Ru in Pd at 550 K was studied in ML-r2SCAN, where its grain-boundary segregation free energy ΔG_seg equals -0.17 eV.
Within ML-r2SCAN, Al alloyed with Sn (T = 900 K) is found to have a grain-boundary segregation free energy ΔG_seg of -0.64 eV.
Within ML-r2SCAN, Al alloyed with Ca (T = 500 K) is found to have a grain-boundary segregation free energy ΔG_seg of -1.11 eV.
Co alloyed with Te (T = 750 K) was studied in ML-r2SCAN, where its grain-boundary segregation free energy ΔG_seg equals -0.84 eV.
Within ML-r2SCAN, Co alloyed with Pt (T = 600 K) is found to have a grain-boundary segregation free energy ΔG_seg of -0.31 eV.
Within ML-r2SCAN, Cu alloyed with Br (T = 850 K) is found to have a grain-boundary segregation free energy ΔG_seg of -1.10 eV.
Within ML-r2SCAN, Pd alloyed with As (T = 900 K) is found to have a grain-boundary segregation free energy ΔG_seg of -0.62 eV.
Al alloyed with Zn (T = 750 K) was studied in ML-r2SCAN, where its grain-boundary segregation free energy ΔG_seg equals -0.16 eV.